Read every value below as a machine-learned estimate of what the stated method would give, not as a calculation or measurement. Some random noise has been added.

The value we adopt for the ML-estimated HSE06 binding energy for neutral pair from neutral constituents (positive if bound) of C_Ca-Al_i in CaF2 (calcium fluoride) (No. 225) is about 4.40 eV.
The dopant segregation energy that ML-estimated r²SCAN assigns to Al on the Si sublattice at the boundary between SiGe (001) and a film of C₄₉-TiSi₂ (C49) (remark: an idealized interface) is about -0.4 eV.
Applied to TiN (001) on Ti-terminated Ti₃SiC₂ (0001) with 2.1e14 atoms/cm² of C trapped beneath the film (remark: not checked against measurements), ML-estimated r²SCAN gives the interfacial work of separation as about 2.12 J/m2.
The segregation energy (energy change on moving the dopant from inside the semiconductor to its most stable interface site) obtained with ML-estimated r²SCAN for a single N interstitial placed at the ZrGe₂-on-SiGe (001) interface (remark: an idealized interface) is -2.0 eV.
The ML-estimated r²SCAN data give the energy of segregation (dopant at the optimal interface site minus dopant in the semiconductor) for an extra O atom between lattice sites in the interfacial region of LaOs₂ (relaxed from COD 1537874)/Si (111) (remark: an idealized interface) as about -2.26 eV.
For the CuZn (110)/Mo₂C (111) interface with 4.1 F atoms per square nanometre (remark: not checked against measurements), the ML-estimated r²SCAN relaxed interfacial work of separation is about 1.04 J/m2.
